{"compound": "Cu2Zn", "space_group": "P-3m1", "system": "(0001) surface", "method": "ML-DFT (r2SCAN)", "r2SCAN-calculated adsorption energy E_ads for H2O [eV]": -0.31}